# Predictions of a model fitted to DFT for materials that may not exist

We ran ML-DD-RSH-CAM on the V_{O} defect in barium zinc tantalum oxide (BaZnTa₂O₇) [P-1, triclinic] (remark: further charges may be stable) and found that its (0/-) CTL above the VBM is 5.63 eV. We ran ML-r²SCAN with HSE06 band edges on the Fe_{Al} defect in pyrope (Mg₃Al₂Si₃O₁₂) (remark: further charges may be stable) and found that its (0/-) CTL above the VBM is 4.78 eV. When P vacancy in IrPTe [P213] is calculated with ML-r²SCAN with HSE06 band edges (remark: further charges may be stable), the (0/-) CTL above the VBM is 1.22 eV. We ran ML-r²SCAN with HSE06 band edges on the V_{F} defect in lithium hexafluorophosphate [R-3, rhombohedral] (remark: further charges may be stable) and found that its (0/-) CTL above the VBM is 7.03 eV. We ran ML-r²SCAN with HSE06 band edges on the Pd_{O} defect in barium monoxide [P6₃/mmc, hexagonal] (remark: further charges may be stable) and found that its (0/-) CTL above the VBM is 2.40 eV. When the V_{O} defect in strontium scandium chromium oxide (Sr₂ScCrO₆) [C2/c, monoclinic] is calculated with ML-r²SCAN with HSE06 band edges (remark: further charges may be stable), the (0/-) CTL above the VBM is 1.60 eV. We ran ML-r²SCAN with HSE06 band edges on the Ag_{In} defect in silver indium gallium sulfide (Ag₂InGaS₄) [I-4, tetragonal] (remark: further charges may be stable) and found that its (0/-) CTL above the VBM is 0.77 eV. We ran ML-HSE on the Li_{Mg} defect in magnesium indium tin arsenide (MgIn₂SnAs₄) [I-42m, tetragonal] (remark: further charges may be stable) and found that its (0/-) CTL above the VBM is 0.01 eV.